ML-DFT (r2SCAN) predicts that Mg6Ge2Si in Immm (at 300 K) has a κ_lat of 7.0 W/(m·K).